# A fitted model's guesses for real and hypothetical materials (not simulated directly)

When the Pt(001)–Ti-ended 211 MAX-structured Ti2SC(0001) interface is calculated with ML-r2SCAN+rVV10 (remark: this method failed a lab check), the ideal work of separation is 6.10 J m-2.

We ran ML-r2SCAN+rVV10 on the Ga(010)–MnP-structured NiGe(111) interface (remark: this method failed a lab check) and found that its ideal work of separation is 2.08 J m-2.

We ran ML-r2SCAN+rVV10 on the La(111)–B-type pentoxide-structured Ta2O5(100) interface (remark: this method failed a lab check) and found that its ideal work of separation is 2.10 J m-2.

When the In(101)–C(0001) (graphite type) interface is calculated with ML-r2SCAN+rVV10 (remark: this method failed a lab check), the ideal work of separation is 0.38 J m-2.

We ran ML-r2SCAN+rVV10 on the Cu(001)–orthorhombic perovskite-structured CaTiO3(001) interface (remark: this method failed a lab check) and found that its ideal work of separation is 1.05 J m-2.

When Ca(111) on PdCoO2(01−12) (delafossite structure) is calculated with ML-r2SCAN+rVV10 (remark: this method failed a lab check), the ideal work of separation is 3.23 J m-2.

When the AgMg(110)–ZrO2(100) (polar orthorhombic hafnia type) interface is calculated with ML-r2SCAN+rVV10 (remark: this method failed a lab check), the ideal work of separation is 1.23 J m-2.

We ran ML-r2SCAN+rVV10 on the Pb(111)–rock salt-structured KCl(001) interface (remark: this method failed a lab check) and found that its ideal work of separation is 0.23 J m-2.

We ran ML-r2SCAN+rVV10 on W(110) on BeO(10−10) (wurtzite structure) (remark: this method failed a lab check) and found that its ideal work of separation is 1.09 J m-2.

We ran ML-r2SCAN+rVV10 on the Ag(111)–ThH2-structured Pt2Si(101) interface (remark: this method failed a lab check) and found that its ideal work of separation is 2.27 J m-2.

We ran ML-r2SCAN+rVV10 on Ba(110) on Al-ended Ta2AlC(0001) (211 MAX structure) (remark: this method failed a lab check) and found that its ideal work of separation is 1.68 J m-2.

We ran ML-r2SCAN+rVV10 on the Os(0001)–S-ended 211 MAX-structured Ti2SC(0001) interface (remark: this method failed a lab check) and found that its ideal work of separation is 2.41 J m-2.

We ran ML-r2SCAN+rVV10 on the Ga(010)–wurtzite-structured BeO(10−10) interface (remark: this method failed a lab check) and found that its ideal work of separation is 0.38 J m-2.

We ran ML-r2SCAN+rVV10 on the Ce(001)–Ta-ended TaN(0001) (ε-TaN type) interface (remark: this method failed a lab check) and found that its ideal work of separation is 3.96 J m-2.

We ran ML-r2SCAN+rVV10 on the TiAl(101)–FeB-structured TiSi(210) interface (remark: this method failed a lab check) and found that its ideal work of separation is 3.11 J m-2.

When the Au(111)–orthorhombic perovskite-structured LaScO3(010) interface is calculated with ML-r2SCAN+rVV10 (remark: this method failed a lab check), the ideal work of separation is 1.03 J m-2.

We ran ML-r2SCAN+rVV10 on the Rh(001)–rock salt-structured NbN(001) interface (remark: this method failed a lab check) and found that its ideal work of separation is 3.72 J m-2.

We ran ML-r2SCAN+rVV10 on the Cr(110)–rutile-structured ZnF2(110) interface (remark: this method failed a lab check) and found that its ideal work of separation is 1.25 J m-2.

We ran ML-r2SCAN+rVV10 on the Pd(001)–N-ended ε-Fe2N-structured Ta2N(11−21) interface (remark: this method failed a lab check) and found that its ideal work of separation is 3.17 J m-2.

When the Pt3Sn(111)–SiC(110) (zinc blende type) interface is calculated with ML-r2SCAN+rVV10 (remark: this method failed a lab check), the ideal work of separation is 3.19 J m-2.

When the K(110)–MnP-structured PtSi(111) interface is calculated with ML-r2SCAN+rVV10 (remark: this method failed a lab check), the ideal work of separation is 1.38 J m-2.

When Pb(111) on Sr-ended SrHfO3(010) (orthorhombic perovskite structure) is calculated with ML-r2SCAN+rVV10 (remark: this method failed a lab check), the ideal work of separation is 0.54 J m-2.

We ran ML-r2SCAN+rVV10 on the Sn(100)–B-ended aluminium diboride-structured VB2(0001) interface (remark: this method failed a lab check) and found that its ideal work of separation is 1.72 J m-2.

When the Pd(001)–monazite-structured LaPO4(001) interface is calculated with ML-r2SCAN+rVV10 (remark: this method failed a lab check), the ideal work of separation is 0.90 J m-2.